Machine-learned estimates follow: all values approximate what the named method would give, and none is a calculation or measurement. Some random noise has been added.

Property: dopant segregation energy (positive if the dopant prefers the semiconductor interior to every interface site); system: the S interstitial placed at the V3Ge-on-Si(111) interface (remark: an idealized interface); ML-estimated r2SCAN value: about -1.3 eV.
The entry for Sn on a host lattice site sitting between the Sr (fcc) film and the Ge(001) surface (remark: an idealized interface) records the ML-estimated r2SCAN dopant segregation energy (positive if the dopant prefers the semiconductor interior to every interface site) as -1.4 eV.
Entry for the 1NN complex of Ta at an interstitial site with one Li atom in an interstitial position in anatase TiO2: ML-estimated HSE06 neutral complex binding energy = about -0.22 eV.
We consider the H_C substitutional defect and one Cu atom in place of a host Si atom side by side in 4H-SiC, for which the ML-estimated HSE06 association energy (energy released on pairing, with all species neutral) is about 2.4 eV.
Based on ML-estimated r2SCAN, the relaxed adhesion energy (work per area to split the interface, minimized over which surface keeps the impurity) for Al(111)/MgB-ended aluminium diboride-type MgB2(10-14) with Cr at a dose of 7.8e14 cm^-2 between film and substrate (remark: not checked against measurements) is estimated at about 3.34 J/m2.
This section concerns the Mo(110)/SrO-ended SrTiO3(001) (cubic perovskite structure) interface with B impurities at 4.9e14 cm⁻² (remark: this method failed a lab check: a work of adhesion's change between two substrates), whose relaxed work of adhesion in ML-estimated r2SCAN+rVV10 is 1.89 J/m2.
We report the ML-estimated HSE06 binding energy (separated minus paired, all defects neutral) for Pt substituting for Ga in the first coordination shell of interstitial Al in zinc-blende GaP as 1.82 eV.
Our ML-estimated r2SCAN estimate of the minimum segregation energy (interface minus semiconductor interior, at the most favourable site) for the Au interstitial at the junction of NiGa and Ge(001) (remark: an idealized interface) is about -2.1 eV.
The ML-estimated HSE06 functional places the attachment energy (one extra neutral interstitial joining a neutral cluster, positive if bound) for a vacancy decorated with two As on adjacent substitutional sites in germanium with the B_i defect attached at 4.3 eV.
